Throughout this document, values are a machine-learned model's estimates of what the named functional would produce, not calculations or measurements. Some random noise has been added.

We report the ML-estimated HSE06 binding energy (energy released when two neutral defects form a neutral pair) for a complex of one H atom in an interstitial position and C substituting for Si at nearest-neighbour separation in SiGe, ordered as zinc blende (the real alloy is random) as 1.38 eV.
The value we adopt for the ML-estimated HSE06 binding energy of a vacant Ga site adjacent to the Mo_i defect in GaAs (remark: all defects neutral) is 3.8 eV.
Note that the ML-estimated HSE06 complex binding energy (sum of the two neutral formation energies minus that of the neutral pair) for an extra W atom between lattice sites and substitutional Mn on the Ge site side by side in SiGe is about 2.1 eV.
For reference, the ML-estimated r2SCAN relaxed work of separation (impurity left on the energetically preferred surface) for the interface between Al(001) and Al2O3(0001) (corundum structure) containing 8.2 atoms/nm² of S (remark: not checked against measurements) is 0.8 J/m².
Result for a layer of Ir(001) on a substrate of Y2O3(110) (bixbyite structure) with O at a dose of 1.4e15 cm^-2 sandwiched between them (remark: not checked against measurements), ML-estimated r2SCAN level, interfacial work of separation (both surfaces relaxed, impurity retained by the one that binds it more strongly): 0.8 J/m2.
Property: pair binding strength (energy by which the neutral pair lies below its separate neutral constituents); system: the Cl-on-O substitution as a nearest neighbour of Ni at an interstitial site in Al2O3 (C2/m); ML-estimated HSE06 value: -0.8 eV.
The ML-estimated r2SCAN prediction for the relaxed separation work (lower of the values for leaving the impurity on the film or on the substrate) of the In(101)/TiSi-ended Ti5Si3(10-11) (Mn5Si3 structure) interface with 11.5 O atoms per square nanometre (remark: not checked against measurements) is 0.40 J/m2.
According to ML-estimated HSE06, the pairwise binding energy for the first-neighbour pair formed by a single O atom replacing Si and interstitial Cr in Si (remark: all defects neutral) equals 1.72 eV.
Density functional theory with ML-estimated r2SCAN+rVV10 puts the relaxed work of separation (impurity left on the energetically preferred surface) for a film of Co(0001) on In2O3(01-12) (corundum structure) with B at 10.2 atoms per nm² at the interface (remark: this method failed a lab check: a work of adhesion's change between two substrates) at about 2.3 J/m2.
Going by ML-estimated r2SCAN, the segregation energy (energy change on moving the dopant from inside the semiconductor to its most stable interface site) for B on the Si sublattice at the Ir2Si/Si(111) interface (remark: an idealized interface) should be about -0.46 eV.
Using ML-estimated HSE06, we find that the pair binding energy (energy of the isolated neutral defects minus that of the neutral pair) for a complex of the vanadium-on-In substitution and Cr at a site normally held by In at nearest-neighbour separation in InGaZnO4 (P2/m) is 0.5 eV.
Evaluating the bulk-to-interface segregation energy for the W_i defect at the buried interface of ScNiGa2 (relaxed from COD 1522446)-covered Si(001) (remark: an idealized interface) with ML-estimated r2SCAN gives -2.24 eV.
System: a defect pair in SiGe, ordered as zinc blende (the real alloy is random) with a single Al atom replacing Si next to one Sr atom in place of a host Ge atom (remark: all defects neutral); functional: ML-estimated HSE06; pair binding energy: 1.2 eV.
In the case of an interstitial Zr atom paired with the Cu interstitial at nearest-neighbour distance in orthorhombic Si2N2O, the pair stabilization energy (energy saved by combining two neutral defects into a neutral complex) from ML-estimated HSE06 is about 1.4 eV.
